Estimates, from a fitted model

As for RbVS2, its ML-estimated band gap is 1.3 eV.
As for CoAs3O9, its ML-estimated E_g is 2.91 eV.
ML-estimated bandgap (La3Zn3As2P3): 0.34 eV
ML-estimated band gap (Tm6MnGe7O24): 3.7 eV